body-centered tetragonal indium metal, Si at infinite dilution by ML-r2SCAN → heat of solution ΔH_sol from the pure element 1.24 eV
Ga₀.₁₈₇₅In₀.₈₁₂₅As/GaSb₀.₅₆₂₅As₀.₄₃₇₅ on a (001) InP substrate by ML-HSE06 with spin–orbit coupling (remark: this method failed a lab check) → band offset CBM(GaAs₀.₄₃₇₅Sb₀.₅₆₂₅) − CBM(In₀.₈₁₂₅Ga₀.₁₈₇₅As) 0.63 eV
Cs₃BiF₆ [P1, triclinic], (001) facet by ML-r2SCAN+rVV10 → IP 5.56 eV
GeGa2O4 [Imma] by ML-HSE06 → estimated energy band gap 2.41 eV
N-terminated diamond(001) with a Lu₅Si₃ overlayer by ML-r2SCAN with HSE06 band edges (remark: this method failed a lab check) → n-type Schottky barrier 3.46 eV
Y4Cr4Fe2NiO17 [P-1] by ML-r2SCAN+U → estimated energy band gap 0.39 eV
La₃AlO₆ [Cmc2₁, orthorhombic], magnesium-for-aluminum substitution (Mg_Al) by ML-HSE06 (remark: further charges may be stable) → (0/-) thermodynamic transition level above the valence band edge 0.80 eV
HfSe₂(0001)/Bi₂GeTe₄(0001) by ML-r2SCAN+rVV10 with HSE06 band edges → band offset VBM(HfSe₂) − VBM(Bi₂GeTe₄) -0.58 eV
LaHf₃Sb₂ [I4mm, tetragonal] by ML-r2SCAN → E_form -0.70 eV/atom
AlSb₀.₅As₀.₅/Al₀.₀₆₂₅Ga₀.₉₃₇₅As₀.₆₈₇₅P₀.₃₁₂₅ on a (110) GaAs₀.₇₅P₀.₂₅ substrate by ML-HSE06 with spin–orbit coupling (remark: this method failed a lab check) → band offset VBM(AlAs₀.₅Sb₀.₅) − VBM(Al₀.₀₆₂₅Ga₀.₉₃₇₅As₀.₆₈₇₅P₀.₃₁₂₅) 0.47 eV
Ni₂Si(001) on cubic C(100) by ML-r2SCAN+rVV10 with HSE06 band edges (remark: this method failed a lab check) → n-type Schottky barrier 4.45 eV
amorphous Ta₂O₅-Al₂O₃ (47 mol% Al₂O₃, balance Ta₂O₅) by ML-r2SCAN (remark: a learned potential made the glass) → estimated energy gap including band tails 3.76 eV
amorphous Ga₂₁Ge₂₄Se₄₇Si₈ by ML-HSE06 (remark: a learned potential made the glass) → estimated band gap excluding tail states 2.08 eV
NaIrSe₂ [R3̄m, rhombohedral] by ML-r2SCAN → E_form -0.74 eV/atom
Zr3Ta on amorphous ZrO2 by ML-r2SCAN (remark: a learned potential made the glass; this method failed a lab check) → effective work function of the metal on the dielectric 3.73 eV
SrMgCuGe₂ [I4̄m2, tetragonal], (001) facet by ML-r2SCAN → surface energy per unit area 1.02 J m-2